Learned estimates of DFT results for possibly hypothetical materials (not calculations).

1. vanadium sulfide VS₄ (space group C2/c), (101̄) surface plane: ML-r²SCAN+rVV10 estimated band gap energy at the crystal face 1.3 eV
2. Ca2Ga2GeO7 (space group Cmm2), (100) surface: ML-DFT (r2SCAN) estimated band gap energy at the crystal face 3.3 eV
3. dysprosium tungsten oxide DyWO₄ (space group P2/c), (010) surface plane: ML-r²SCAN+U (remark: 4f levels left out) estimated band gap energy at the crystal face 1.0 eV
4. actinium aluminum telluride AcAl₂Te₄ (space group P4/nnc), (100) surface plane: ML-DFT (r2SCAN) estimated band gap energy at the crystal face 1.4 eV